# A fitted model's guesses for real and hypothetical materials

With ML-DFT-r2SCAN, we obtain for amorphous Al$_{0.5}$Si$_{0.32}$Ta$_{0.18}$O$_{1.271}$N$_{0.38}$ (remark: a learned potential made the glass) a ΔE$_{f}$ of -2.5 eV atom⁻¹.
With ML-DFT-r2SCAN, we obtain for amorphous 88Ga$_{2}$O$_{3}$-12Al$_{2}$O$_{3}$ (mol%) (remark: a learned potential made the glass) a ΔE$_{f}$ of -2.3 eV atom⁻¹.
Calculations on amorphous As$_{10}$Ga$_{8}$Se$_{82}$ with ML-r²SCAN+D3 (remark: a learned potential made the glass) yield a ΔE$_{f}$ of -0.1 eV atom⁻¹.
Calculations on amorphous Si$_{29}$Se$_{71}$ with ML-r²SCAN+D3 (remark: a learned potential made the glass) yield a ΔE$_{f}$ of -0.3 eV atom⁻¹.
Calculations on amorphous 31.7Al$_{2}$O$_{3}$–45.5TiO$_{2}$–16.6SiO$_{2}$–6.2Sc$_{2}$O$_{3}$ (mol%) with ML-DFT-r2SCAN (remark: a learned potential made the glass) yield a ΔE$_{f}$ of -3.1 eV atom⁻¹.
With ML-r²SCAN+D3, we obtain for amorphous Se$_{18}$Sb$_{13}$Ge$_{21}$Te$_{31}$S$_{17}$ (remark: a learned potential made the glass) a ΔE$_{f}$ of -0.1 eV atom⁻¹.
Calculations on amorphous Sb81Ti19 oxide with ML-DFT-r2SCAN (remark: a learned potential made the glass) yield a ΔE$_{f}$ of -1.9 eV atom⁻¹.
Calculations on amorphous Y$_{0.55}$Si$_{0.45}$O$_{0.863}$N$_{0.575}$ with ML-DFT-r2SCAN (remark: a learned potential made the glass) yield a ΔE$_{f}$ of -2.6 eV atom⁻¹.
Calculations on amorphous 29Al$_{2}$O$_{3}$–43.9MgO–15.5SiO$_{2}$–11.6TiO$_{2}$ (mol%) with ML-DFT-r2SCAN (remark: a learned potential made the glass) yield a ΔE$_{f}$ of -3.0 eV atom⁻¹.
Calculations on amorphous 80.2SiO$_{2}$–13Al$_{2}$O$_{3}$–6.8TiO$_{2}$ (mol%) with ML-DFT-r2SCAN (remark: a learned potential made the glass) yield a ΔE$_{f}$ of -3.0 eV atom⁻¹.
With ML-r²SCAN+D3, we obtain for amorphous Ge15Sb13Te43S29 (remark: a learned potential made the glass) a ΔE$_{f}$ of -0.1 eV atom⁻¹.
Calculations on amorphous Sb75Al25 oxynitride with 35% N with ML-DFT-r2SCAN (remark: a learned potential made the glass) yield a ΔE$_{f}$ of -1.4 eV atom⁻¹.